Within ML-r2SCAN+rVV10, C14H12BiF2NO2 (space group Cc) is found to have a hole mass of 7.7 m_e.

C4H14AlN (space group Pnma) was studied in ML-r2SCAN+rVV10, where its hole mass equals 5.3 m_e.

Li4Ga3Zr3O12Br (space group P-43n) was studied in ML-r2SCAN meta-GGA, where its hole mass equals 22.8 m_e.

K2MgGeTe4 (space group I-42m) was studied in ML-r2SCAN meta-GGA, where its hole mass equals 0.81 m_e.

CaBeSi2As4 (space group I-4) was studied in ML-r2SCAN meta-GGA, where its hole mass equals 0.47 m_e.

Within ML-r2SCAN meta-GGA, BaSrLaYSi8N14 (space group P1) is found to have a hole mass of 2.62 m_e.

Within ML-r2SCAN+rVV10, Rb2LiScSb2 (space group Ibam) is found to have a hole mass of 0.86 m_e.

Fr2TlYCl6 (space group P-3) was studied in ML-r2SCAN+rVV10, where its hole mass equals 1.28 m_e.

BaLaON (space group P312) was studied in ML-r2SCAN meta-GGA, where its hole mass equals 1.42 m_e.

Within an ML model of a calculation of effective masses (r2SCAN on HSE06's structure, without spin-orbit coupling), Mg3InN3 (space group P21/c) is found to have a mean hole mass of 2.11 mₑ.

Li2La4O7 (space group P-31m) was studied in ML-r2SCAN meta-GGA, where its hole mass equals 2.40 m_e.

SnCuScSe2S (space group Cmcm) was studied in ML-r2SCAN meta-GGA, where its hole mass equals 0.83 m_e.